| Compound | Method | Result |
|---|---|---|
| IrP3(100) [Im-3]/Ge(111) [Fd-3m] heterojunction | ML-r2SCAN+rVV10 with HSE06 band edges | VBO (IrP3 relative to Ge) 0.48 eV |
| Ga2Te5(100) [I4/m]/Ag5SbS4(010) [Cmc2_1] heterojunction | ML-r2SCAN+rVV10 with HSE06 band edges | VBO (Ga2Te5 relative to Ag5SbS4) 0.06 eV |
| CaMg2N2(0001) [P-3m1]/MoSe2(0001) [P6_3/mmc] heterojunction | ML-r2SCAN+rVV10 with HSE06 band edges | VBO (CaMg2N2 relative to MoSe2) 0.71 eV |
| P-3m1 ZrSe2(0001) on Pnma InSbS3(001) | ML-r2SCAN+rVV10 with HSE06 band edges | VBO (ZrSe2 relative to InSbS3) 0.59 eV |